Estimated by a model fitted to DFT

1. HfSiO4 (space group I41/amd), Se on O's site next to Zn on Si's site: ML-HSE06 pairing energy for Se<sub>O</sub><sup>+3</sup> + Zn<sub>Si</sub><sup>+1</sup> → (Se<sub>O</sub>–Zn<sub>Si</sub>)<sup>+4</sup> (positive = bound) 4.32 eV
2. monoclinic hafnium(IV) oxide, fluorine–lanthanum defect pair (F<sub>O</sub>–La<sub>Hf</sub>): ML-HSE06 pairing energy for neutral defects (positive = bound) 5.35 eV
3. alpha-quartz germanium(IV) oxide, copper–vacancy defect pair (Cu<sub>Ge</sub>–V<sub>O</sub>): ML-HSE06 pairing energy for Cu<sub>Ge</sub><sup>-1</sup> + V<sub>O</sub><sup>0</sup> → (Cu<sub>Ge</sub>–V<sub>O</sub>)<sup>-1</sup> (positive = bound) 3.01 eV
4. zinc-blende InP (space group F-43m), Ag on In's site next to a vacancy of P: ML-HSE06 pairing energy for neutral defects (positive = bound) 2.31 eV